Compound & Functional & Grain-boundary segregation free energy ΔG$_{seg}$ [eV] \\
\hline
Te in hcp Co at 700 K & ML-r²SCAN & -0.76 \\
Al(W) alloy at 550 K & ML-r²SCAN & -0.36 \\
Ta(Cr) alloy at 500 K & ML-r²SCAN & -0.63 \\
Al(Mn) alloy at 550 K & ML-r²SCAN & -0.10 \\
Ir(Hg) alloy at 400 K & ML-r²SCAN & -1.04 \\
Al(Ir) alloy at 450 K & ML-r²SCAN & -0.63 \\
Ni(Mg) alloy at 700 K & ML-r²SCAN & -0.56 \\
B in Ni at 850 K & ML-r²SCAN & -1.58 \\